Surrogate-model predictions for possibly hypothetical materials:

We ran ML-DFT (r2SCAN) on largely disordered HfNi deposited on amorphous SiO₂ (remark: a learned potential made the glass) and found that its ideal work of separation with unrelaxed surfaces is 3.22 J m-2.